Calculated results with some random noise added

When Al on Zr's site next to Si on Hf's site in HfZrO4 (space group Pc) (an ordered alloy) is calculated with approximate HSE06 hybrid DFT (remark: the host may rearrange around Al_Zr–Si_Hf(+1); the host may rearrange around Al_Zr–Si_Hf(+2)), the (+2/+1) thermodynamic transition level above the valence band edge is 0.63 eV.
When a complex of a substitutional Se dopant and a substitutional Te dopant in diamond cubic Si is calculated with approximate HSE06 hybrid DFT, the (+1/0) thermodynamic transition level above the valence band edge is 1.43 eV.
We ran approximate HSE06 hybrid DFT on Al on Ga's site next to interstitial N in wurtzite GaN (space group P63mc) and found that its (+1/0) thermodynamic transition level above the valence band edge is 1.96 eV.
When a complex of C substituting for O and Sr substituting for Hf in polar orthorhombic HfO₂ (space group Pca2₁) is calculated with approximate HSE06 hybrid DFT (remark: C_O–Sr_Hf(+4) has rearranged away from the named sites; C_O–Sr_Hf(+4) may not be converged), the (+4/+1) thermodynamic transition level above the valence band edge is 2.41 eV.
We ran approximate HSE06 hybrid DFT on a complex of Mg substituting for Si and Mg substituting for Si in 4H-SiC (remark: Mg_Si–Mg_Si can rearrange into a lower defect) and found that its pair binding energy (energy cost of separating the pair) for Fermi level at the valence band maximum is -0.21 eV.
We ran approximate HSE06 hybrid DFT on a complex of Cl substituting for O and Si substituting for Ga in β-Ga₂O₃ (space group C2/m) and found that its pair binding energy (energy cost of separating the pair) for Fermi level in the middle of the gap is -0.72 eV.
We ran approximate HSE06 hybrid DFT on an oxygen divacancy in cubic Y₂O₃ and found that its (+2/+1) thermodynamic transition level below the conduction band edge is 1.64 eV.
We ran approximate r2SCAN meta-GGA on Ta migration by the vacancy mechanism in ZrO2 (space group P21/c) (monoclinic, on Zr's site, paired with a vacancy of Zr, charge -3) and found that its migration energy (E_m) parallel to [0 0 1] is 3.26 eV.
When Ca interstitial migration in rock-salt MgO (space group Fm3̄m) (q = +2) is calculated with approximate r2SCAN meta-GGA (remark: r2SCAN's barrier changed by -0.37 eV from the smaller supercell to the larger, so it may not be converged in the cell's size; In r2SCAN a form with the displaced host atom further from the guest, or the host further rearranged, lies up to 0.2 eV below the lowest compact form), the 3D migration barrier is 1.9 eV.
We ran approximate HSE06 hybrid DFT on a complex of F substituting for O and interstitial H in wurtzite BeO (remark: some electrons of F_O–H_i(-4) may be the host's own; F_O–H_i(-4) may not be converged) and found that its (−2/−4) thermodynamic transition level below the conduction band edge is 0.63 eV.
We ran approximate HSE06 hybrid DFT on a complex of C substituting for O and Hf substituting for Si in α-quartz SiO₂ (space group P3₂21) (remark: C_O–Hf_Si(+2) may not be converged; the host may rearrange around C_O–Hf_Si(+2)) and found that its pair binding energy (energy cost of separating the pair) for (C(O)-Hf(Si))⁺² formed from C(O)⁺² + Hf(Si)⁰ is 0.88 eV.
When C on As's site next to Te on As's site in zinc-blende AlAs (space group F-43m) is calculated with approximate HSE06 hybrid DFT, the pair binding energy (energy cost of separating the pair) for neutral pair from neutral constituents is 2.47 eV.
When a complex of Mg substituting for B and Si substituting for B in BN (space group F4̄3m) is calculated with approximate HSE06 hybrid DFT, the pair binding energy (energy cost of separating the pair) for (Mg(B)-Si(B))⁰ formed from Mg(B)⁻¹ + Si(B)⁺¹ is 0.73 eV.
When C on P's site next to Mg on In's site in zinc-blende InP (space group F-43m) is calculated with approximate HSE06 hybrid DFT, the (−1/−2) thermodynamic transition level above the valence band edge is -0.05 eV.
When an oxygen divacancy in cubic In₂O₃ is calculated with approximate HSE06 hybrid DFT, the (+4/+2) thermodynamic transition level above the valence band edge is 1.1 eV.
When Sc-vacancy-assisted migration of Sc-site Sn in bixbyite Sc₂O₃ (space group Ia3̄) (q = -2) is calculated with approximate r2SCAN meta-GGA, the 3D migration barrier is 3.18 eV.
When a complex of C substituting for As and Cu substituting for Ga in zinc-blende GaAs (space group F4̄3m) is calculated with approximate HSE06 hybrid DFT (remark: C_As–Cu_Ga(0) may not be converged), the pair binding energy (energy cost of separating the pair) for neutral pair from neutral constituents is -0.44 eV.
When a complex of N substituting for O and interstitial H in α-quartz GeO₂ (space group P3₁21) is calculated with approximate HSE06 hybrid DFT, the (+2/+1) thermodynamic transition level below the conduction band edge is 5.13 eV.
When Sn on C's site next to a vacancy of C in C (space group Fd-3m) is calculated with approximate HSE06 hybrid DFT, the pair binding energy (energy cost of separating the pair) for (Sn(C)-v(C))⁺¹ formed from Sn(C)⁰ + v(C)⁺¹ is 9.4 eV.
We ran approximate HSE06 hybrid DFT on S-vacancy-assisted migration of S-site N in bulk 2H-WS₂ (space group P6₃/mmc) (q = +1) and found that its migration barrier within the (0 0 1) plane is 3.67 eV.
When a complex of Y substituting for Al and a missing O atom in sapphire (Al₂O₃) is calculated with approximate HSE06 hybrid DFT, the pair binding energy (energy cost of separating the pair) for neutral pair from neutral constituents is 0.61 eV.
We ran approximate HSE06 hybrid DFT on Sn on In's site next to W on In's site in InGaZnO4 (space group P2/m) (an ordered alloy) and found that its pair binding energy (energy cost of separating the pair) for neutral pair from neutral constituents is -0.11 eV.
When a complex of S substituting for As and Zn substituting for Ga in CuAu-I ordered In₀.₅Ga₀.₅As (alloy in an ordered configuration) is calculated with approximate HSE06 hybrid DFT, the pair binding energy (energy cost of separating the pair) for (S(As)-Zn(Ga))⁰ formed from S(As)⁺¹ + Zn(Ga)⁻¹ is 0.48 eV.
When a complex of O substituting for N and a missing Al atom in w-AlN is calculated with approximate HSE06 hybrid DFT (remark: v_Al can rearrange into a lower defect), the pair binding energy (energy cost of separating the pair) for neutral pair from neutral constituents is 5.91 eV.
When Hf on La's site next to a vacancy of La in hexagonal La2O3 (space group P-3m1) is calculated with approximate HSE06 hybrid DFT (remark: Hf_La–v_La(-4) may not be converged), the (−3/−4) thermodynamic transition level above the valence band edge is 5.33 eV.
When As on Si's site next to B on Si's site in zinc-blende SiGe (space group F-43m) (an ordered alloy) is calculated with approximate HSE06 hybrid DFT (remark: As_Si–B_Si(0) can rearrange into a lower defect; B_Si(-1) can rearrange into a lower defect), the pair binding energy (energy cost of separating the pair) for Fermi level at the valence band maximum is 0.36 eV.
When Ti-vacancy-assisted migration of Ti-site Nb in C54 TiSi₂ (space group Fddd) is calculated with approximate r2SCAN meta-GGA, the 3D migration barrier is 5.32 eV.